A fitted model's guesses for known or invented materials (not calculations).

When Na₂IrF₅ (P2₁2₁2₁) is calculated with ML-r2SCAN, the max. longitudinal piezo coefficient d is 0.9 pC/N. When Na₂PF₅ (P2₁2₁2₁) is calculated with ML-r2SCAN, the max. longitudinal piezo coefficient d is 4.8 pC/N. We ran ML-r²SCAN+rVV10 and r²SCAN on AgInGeSe₄ (I4̄) and found that its max. longitudinal piezo coefficient d is 5.3 pC/N. When Be₂GaPN₄ (Pmn2₁) is calculated with ML-r2SCAN, the max. longitudinal piezo coefficient d is 1.5 pC/N. We ran ML-r2SCAN on HgMgGe2P4 (I-4) and found that its max. longitudinal piezo coefficient d is 1.1 pC/N. When BiAgS₂ (P4̄2₁m) is calculated with ML-r2SCAN, the max. longitudinal piezo coefficient d is 15.1 pC/N. When NaLaP₂O₇ (P2₁) is calculated with ML-r2SCAN, the max. longitudinal piezo coefficient d is 4.6 pC/N. We ran ML-r²SCAN+U and HSE06 on ZnMg₂Mo₃O₈ (R3m) and found that its max. longitudinal piezo coefficient d is 1.8 pC/N. We ran ML-r²SCAN+U+rVV10 and HSE06 on Ge₃H₃MnNaO₆ (P2₁3) and found that its max. longitudinal piezo coefficient d is 3.7 pC/N. When Li2SnS3 (Cm) is calculated with ML-r2SCAN, the max. longitudinal piezo coefficient d is 8.0 pC/N. When BaCuTe₂O₇ (Ama2) is calculated with ML-r²SCAN and HSE06, the max. longitudinal piezo coefficient d is 2.5 pC/N. We ran ML-r²SCAN+U and HSE06 on Ca₂Cr₃O₈ (P6₃) and found that its max. longitudinal piezo coefficient d is 7.9 pC/N.